ML-r2SCAN+rVV10 with HSE06 band edges predicts that the HfSiS(001)/hexagonal BN(0001) contact (remark: this method failed a lab check) has an electron barrier of 3.5 eV.

ML-r2SCAN+rVV10 with HSE06 band edges gives the ZrSiS(001)/Y$_{2}$WO$_{6}$(100) [C2/c] contact (remark: this method failed a lab check) an electron barrier of 0.9 eV.

ML-r2SCAN+rVV10 with HSE06 band edges gives the AlB$_{2}$(0001)/Y$_{3}$Al$_{5}$O$_{12}$(110) contact (remark: this method failed a lab check) an electron barrier of 1.9 eV.

ML-r2SCAN+rVV10 with HSE06 band edges predicts that Pm-3m NbIr3(110) on Imma Zn2SnO4(001) [spinel (100)] (remark: this method failed a lab check) has an electron barrier of 0.1 eV.

ML-r2SCAN+rVV10 with HSE06 band edges gives the body-centered cubic W(100)/TaBO$_{4}$(110) contact (remark: this method failed a lab check) an electron barrier of 1.1 eV.

ML-r2SCAN+rVV10 with HSE06 band edges predicts that the V$_{3}$B$_{4}$(001)/LuNiSb(110) contact (remark: this method failed a lab check) has an electron barrier of 0.3 eV.

ML-r2SCAN+rVV10 with HSE06 band edges gives the Cr$_{2}$AlC(0001)/RbYS$_{2}$(10-14) contact (remark: this method failed a lab check) an electron barrier of 0.4 eV.

ML-r2SCAN+rVV10 with HSE06 band edges gives the NiSi$_{2}$(111)/SeO$_{2}$(100) contact (remark: this method failed a lab check) an electron barrier of 1.7 eV.

ML-r2SCAN+rVV10 with HSE06 band edges gives the YB$_{6}$(110)/SrO(100) contact (remark: this method failed a lab check) an electron barrier of 0.9 eV.

ML-r2SCAN+rVV10 with HSE06 band edges gives the LaCuO$_{3}$(11-20)/Gd$_{2}$Sn$_{2}$O$_{7}$(110) contact (remark: this method failed a lab check; 4f levels left out) an electron barrier of 2.9 eV.

ML-r2SCAN+rVV10 with HSE06 band edges gives Fm-3m TiC(100) on I4/mmm Na4OI2(001) (remark: this method failed a lab check) an electron barrier of 2.3 eV.

ML-r2SCAN+rVV10 with HSE06 band edges gives Fm-3m Pt(111) on F-43m AlAs(110) (remark: this method failed a lab check) an electron barrier of 0.8 eV.

ML-r2SCAN+rVV10 with HSE06 band edges gives P213 CoSi(110) on Fm-3m CaO(100) (remark: this method failed a lab check) an electron barrier of 2.2 eV.

ML-r2SCAN+rVV10 with HSE06 band edges predicts that P6/mmm ThIr5(0001) on R-3c InF3(0001) (remark: this method failed a lab check) has an electron barrier of 0.5 eV.

ML-r2SCAN+rVV10 with HSE06 band edges gives the Ir(110)/AlInAs$_{2}$(100) [zincblende (110)] contact (remark: this method failed a lab check) an electron barrier of 0.6 eV.

ML-r2SCAN+rVV10 with HSE06 band edges gives the Ir(100)/NdOCl(001) contact (remark: this method failed a lab check; 4f levels left out) an electron barrier of 2.6 eV.